Machine-learning estimates, not calculations

orthorhombic Ba$_5$Sb$_4$(201) with a MAX-phase Ti$_2$GaN(0001) overlayer; surrogate r2SCAN+rVV10 (remark: this method failed a lab check: work of separation); work of separation 2.04 J/m^2
monoclinic Ta$_2$Te$_3$(20-1) with a rutile-type RuO$_2$(101) overlayer; surrogate r2SCAN+rVV10; work of separation 0.47 J/m^2
rhombohedral SrNiF$_6$(10-10) with a monoclinic NbAs$_2$(20-1) overlayer; surrogate r2SCAN+rVV10 (remark: this method failed a lab check: work of separation); work of separation 1.46 J/m^2
I4/mcm Mo2B(211) on C2/m Zn2V2O7(110); surrogate r2SCAN+rVV10 (remark: this method failed a lab check: work of separation); work of separation 2.05 J/m^2
V(110)/Mg-terminated KMgF$_3$(001); surrogate r2SCAN+rVV10 (remark: this method failed a lab check: a work of adhesion's change between two substrates); work of separation 0.62 J/m^2
Os(0001)/Mg-terminated KMgF$_3$(001); surrogate r2SCAN+rVV10 (remark: this method failed a lab check: a work of adhesion's change between two substrates); work of separation 0.59 J/m^2
cubic LuMg(100) with an α-Ti$_3$SiC$_2$(0001) overlayer; surrogate r2SCAN+rVV10; work of separation 3.69 J/m^2
monoclinic Pd$_5$B$_2$(100) with a face-centered cubic Al(110) overlayer; surrogate r2SCAN+rVV10; work of separation 3.89 J/m^2